{"formula": "AuCu4Sb2", "sg": "R-3m", "xc": "ML-r2SCAN meta-GGA", "ωp,max [eV]": 6.18}